Machine-learning estimates, not calculations

When In substituting for Hf adjacent to one I atom in place of a host O atom in monoclinic HfO2 is calculated with ML-predicted HSE06 (remark: shallow levels aren't counted), the 0/-2 transition level relative to the CBM (downward) is 0.47 eV.

We ran estimated HSE06 on C on N's site next to Re on Al's site in wurtzite AlN (remark: shallow levels aren't counted) and found that its 0/-1 transition level relative to the CBM (downward) is 1.42 eV.

When the Cu_Si-P_Si pair in Si2N2O (Cmc21) is calculated with ML-predicted HSE06 (remark: shallow levels aren't counted), the transition level below conduction band (0/-1) is 4.69 eV.

We ran estimated HSE06 on substitutional Ba on the Zr site as a nearest neighbour of one Fe atom in an interstitial position in monoclinic ZrO2 (P21/c) (remark: shallow levels aren't counted) and found that its distance of the 0/-1 level below the conduction band is 2.44 eV.